Estimated by a model fitted to DFT

| compound | space group | system | theory | remark | result |
|---|---|---|---|---|---|
| monoclinic HfO2 | - | complex of F at an O site and a Cr atom at an interstitial site | ML-predicted HSE06 | shallow levels aren't counted | ε(+3/+2) above the valence band maximum 2.54 eV |
| beta-Si3N4 | P63/m | Ga on N's site next to Ti on Si's site | ML-predicted HSE06 | shallow levels aren't counted | position of the +3/+2 level above the VBM 0.21 eV |
| α-quartz SiO2 | - | complex of Al at a Si site and Sc on the Si site | estimated HSE06 | shallow levels aren't counted | +1/0 charge-state transition energy above the VBM 0.51 eV |
| sapphire (Al2O3) | - | nearest-neighbour configuration of a single Cr interstitial and one Zn atom in place of a host Al atom | ML-estimated HSE06 | shallow levels aren't counted | position of the 0/-1 level above the VBM 5.79 eV |